compound & symmetry & theory & remark & result \\
\hline
La24DyAl9Cr6Ge33 & Pm-3m, no. 221 & ML-HSE & 4f levels left out & estimated Eg 0.0 eV \\
stack with a mixed oxide of scandium (75%) and rubidium (25%) between amorphous SiO2 and amorphous HfO2 & - & ML-r²SCAN & a learned potential made the glass; this method failed a lab check; the HfO2 is largely crystalline & threshold voltage shift -0.68 V \\